Learned estimates of DFT results for materials that may not exist (not simulated directly)

| formula | symmetry | theory | estimated least direct gap [eV] |
|---|---|---|---|
| PuSrCsBr₆ | P-31c | ML-HSE06 | 3.68 |